Surrogate-model predictions

cubic ZrRu(110) on top of fcc Co(100) was studied in ML-predicted r²SCAN+rVV10, where its separation work equals 4.16 J/m2.